Estimates for ideal, clean interfaces

[ML-estimated r2SCAN+rVV10] Bi(0001) on Mo-ended Mo3Si(001) (A15 structure) (remark: this method has passed no lab check, and failed one on pairs that react): ideal work of separation = 2.03 J/m^2
[ML-estimated r2SCAN+rVV10] I4/mcm Ni2B(211) on Pm-3m MgAu(111): ideal work of separation = 2.6 J/m^2
[ML-estimated r2SCAN+rVV10] rhombohedral Ag3AsSe3(11-20) on orthorhombic Sr2PdO3(001): ideal work of separation = 0.6 J/m^2
[ML-estimated r2SCAN+rVV10] Im-3m Mo(110) on Fm-3m MgS(100) (remark: this method failed a lab check: work of separation): ideal work of separation = 1.53 J/m^2